Estimated by a model fitted to DFT

{"formula": "hexagonal BeO(11-20) with a cubic VN(100) overlayer", "xc": "estimated r²SCAN+rVV10", "remark": "this method failed a lab check: work of separation", "work of separation [J/m²]": 0.54}
{"formula": "Co(0001)/MnP-structured PtSi(210)", "xc": "estimated r²SCAN+rVV10", "remark": "this method has passed no lab check, and failed one on pairs that react", "work of separation [J/m²]": 2.89}
{"formula": "rhombohedral RbYS2(0001) with a rhombohedral PtTe(0001) overlayer", "xc": "estimated r²SCAN+rVV10", "remark": "this method failed a lab check: work of separation", "work of separation [J/m²]": 0.36}
{"formula": "Pm-3m YbHg(100) on P63mc AlN(11-20)", "xc": "estimated r²SCAN+rVV10", "remark": "this method failed a lab check: work of separation", "work of separation [J/m²]": 2.08}